# Output of a DFT surrogate for real and hypothetical materials (not simulated directly)

crystal	space group	case	method	remark	(+/0) CTL above the VBM [eV]
NaTCM	Pmn2$_1$, No. 31	V$_{\mathrm{N}}$ defect	ML-DD-RSH-CAM	further charges may be stable	3.63